Within ML-HSE06 hybrid DFT, MgZrTe₃ in R3̄, no. 148 is found to have a predicted band-gap energy of 0.89 eV. Within ML-r2SCAN meta-GGA, the (110) surface of GaSnTaO6 in Pna21 is found to have a surface formation energy of 1.43 J/m². Within ML-r2SCAN+rVV10 with HSE06 band edges, NiO(100) contacted by NbAu₂(101̄0) (remark: this method failed a lab check) is found to have a barrier height Φ_Bn of 2.26 eV. a K₀.₅Na₀.₅SbO₃/YLuO₃ heterostructure, (001) orientation, at the in-plane lattice constant of BaSn₀.₂₅Ti₀.₇₅O₃ was studied in an ML model of a dielectric-dependent hybrid + spin-orbit coupling (remark: this method failed a lab check), where its valence band offset ΔE_v (positive if lower in YLuO₃) equals -0.90 eV. Ta₃Nb₃N₈ in Cmmm, no. 65 was studied in ML-DFT (PBEsol), where its bulk resistivity at room temperature equals 67 μΩ-cm. Within ML-r2SCAN meta-GGA, SiGe(110) contacted by Er₅Si₃ is found to have an energy per unit interface area of 0.26 J/m². CdTaO4 in C2/c was studied in ML-r2SCAN meta-GGA, where its effective mass of electrons equals 3.3 m₀. amorphous As96Ti4 oxide was studied in an ML model of a learned potential, where its dens. equals 3.54 g cm⁻³. Within ML-r2SCAN, quasi-harmonic to first order, Ca₅As₃ in Pnma, no. 62 is found to have a mean linear thermal expansion coefficient at room temperature from r2SCAN of 16.0 10⁻⁶/K. amorphous 34.2Ta₂O₅·26.8TeO₂·25.5WO₃·13.4TiO₂ was studied in ML-r2SCAN+rVV10 (remark: a learned potential made the glass), where its dens. equals 6.44 g cm⁻³. HgTiI₂F₄ in C2/m, no. 12 was studied in ML-r2SCAN+rVV10, where its hole eff. mass equals 0.85 m₀. MgSe₂ in Pnnm, no. 58 was studied in ML-r2SCAN and r2SCAN+rVV10, where its ε_∞ equals 6.41. Y₂Mg₃In₅Si₂Ni₁₀ in P4/mmm, no. 123 was studied in ML-PBEsol + spin-orbit coupling, where its bulk resistivity at room temperature equals 22.4 μΩ-cm. Within ML-HSE06 hybrid DFT, Dy2GeO5 in Pnnm is found to have an ε_∞ of 3.29. ZnHf on an a-HfSiO₄ substrate was studied in ML-r2SCAN meta-GGA (remark: a learned potential made the glass; this method failed a lab check), where its EWF equals 3.96 eV. MgCd₂B₄O₉ in P1, no. 1 was studied in ML-r2SCAN meta-GGA (remark: without LO-TO splitting), where its ω_max(Γ) equals 1334 1/cm. thallium tetrachlorozincate in Pnma, no. 62 was studied in ML-r2SCAN+rVV10, where its heat of formation equals -1.32 eV atom⁻¹. K(H₂S)(SH) in Ima2, no. 46 was studied in ML-r2SCAN+rVV10, where its effective mass of electrons equals 0.52 m₀. ScOF in P4/mmm was studied in ML-r2SCAN+rVV10, where its effective mass of electrons equals 1.22 m₀. Within ML-r2SCAN meta-GGA, Ni₄PdGeSn in P4/mmm, no. 123 is found to have an incompressibility of 180 GPa. A dilute Mn dopant in fcc copper was studied in ML-r2SCAN meta-GGA, where its enthalpy of dissolution of the solute from its elemental form equals 0.16 eV. Within ML-DD-RSH-CAM, interstitial chlorine in Li₆NCl₃ in Ibca, no. 73 (remark: further charges may be stable) is found to have a trap level E_t − E_v (0/+) of 1.84 eV. The (111) facet of PdSn₃ in I4/mmm, no. 139 was studied in ML-r2SCAN meta-GGA, where its WF equals 4.24 eV. Within ML-r2SCAN+U, AgTeO₄ in P1̄, no. 2 is found to have an incompressibility of 83 GPa.